Surrogate-model predictions for possibly hypothetical materials (not simulated directly).

- ZnTe0.875S0.125/Al0.8125In0.1875As interface, strained to InP (001): ML-HSE06 + SOC (remark: this method failed a lab check) electron barrier from the first layer into the second -0.38 eV
- Al0.25Ga0.75Sb/In0.125Al0.875Sb on AlAs0.3125Sb0.6875(001): ML-HSE06 + SOC (remark: this method failed a lab check) electron barrier from the first layer into the second 0.01 eV
- Ge0.28125Si0.71875/Ge0.65625Si0.34375 interface, strained to Si (001): ML-HSE06 + SOC (remark: this method failed a lab check) electron barrier from the first layer into the second 0.15 eV
- gallium antimonide/AlSb0.75As0.25 interface, strained to InAs0.6875P0.3125 (110): ML-HSE06 + SOC (remark: this method failed a lab check) electron barrier from the first layer into the second 0.16 eV
- Al0.5625Ga0.4375P0.25Sb0.75/Al0.75Ga0.25As0.1875Sb0.8125 interface, strained to GaSb (001): ML-HSE06 + SOC (remark: this method failed a lab check) electron barrier from the first layer into the second 0.21 eV
- Si0.6875Ge0.3125/Si0.84375Ge0.15625 on Ge(110): ML-HSE06 + SOC (remark: this method failed a lab check) electron barrier from the first layer into the second -0.10 eV
- GaAs0.5625P0.4375/In0.5Al0.5As0.0625P0.9375 on GaAs(001): ML-HSE06 + SOC (remark: this method failed a lab check) electron barrier from the first layer into the second -0.08 eV
- Zn0.3125Mg0.6875S/AlP on GaAs(001): ML-HSE06 + SOC (remark: this method failed a lab check) electron barrier from the first layer into the second -0.55 eV
- In0.375Ga0.625As0.3125P0.6875/Ga0.25In0.75P interface, strained to GaAs (001): ML-HSE06 + SOC (remark: this method failed a lab check) electron barrier from the first layer into the second -0.11 eV
- Ga0.6875Al0.3125Sb/Cd0.8125Hg0.1875Se interface, strained to InAs0.9375Sb0.0625 (001): ML-HSE06 + SOC (remark: this method failed a lab check) electron barrier from the first layer into the second -1.11 eV
- Ga0.625In0.375As/In0.3125Al0.625Ga0.0625As interface, strained to GaAs (001): ML-HSE06 + SOC (remark: this method failed a lab check) electron barrier from the first layer into the second 0.60 eV
- Si0.71875Ge0.21875Sn0.0625/Si0.1875Ge0.6875Sn0.125 interface, strained to Ga0.125Al0.875Sb (001): ML-HSE06 + SOC (remark: this method failed a lab check) electron barrier from the first layer into the second 0.26 eV
- Al0.75Ga0.25As0.25Sb0.75/Al0.3125In0.6875As interface, strained to InAs0.4375P0.5625 (001): ML-HSE06 + SOC (remark: this method failed a lab check) electron barrier from the first layer into the second -0.85 eV
- Al0.9375In0.0625As/In0.5625Al0.4375As0.9375P0.0625 interface, strained to InP (001): ML-HSE06 + SOC (remark: this method failed a lab check) electron barrier from the first layer into the second -0.21 eV
- Si0.5625Ge0.3125Sn0.125/Ga0.75In0.25As interface, strained to GaAs (001): ML-HSE06 + SOC (remark: this method failed a lab check) electron barrier from the first layer into the second -0.10 eV
- Ge0.1875Si0.8125/Ge0.4375Si0.5625 interface, strained to Si0.6875Ge0.3125 (001): ML-HSE06 + SOC (remark: this method failed a lab check) electron barrier from the first layer into the second 0.19 eV